# Machine-learning estimates for known or invented materials

ML-r²SCAN+rVV10 predicts that Cd3Zn2P4 [C2/m] has a zero-point vibrational energy of 32.8 meV/atom.

ML-r²SCAN+U predicts that MgMnTeO4 [Pnma] has a zero-point vibrational energy of 61.6 meV/atom.

ML-r2SCAN predicts that TlAlO2 [P21/c] has a zero-point vibrational energy of 65.4 meV/atom.

ML-r²SCAN+rVV10 predicts that Rb2LiVSe4 [P1] has a zero-point vibrational energy of 28.1 meV/atom.